{"compound": "monoclinic NbTi₅C₆", "space_group": "C2/m", "method": "ML-r2SCAN", "resistivity–mean free path product along the worst axis [×10⁻¹⁶ Ω m²]": 15.8}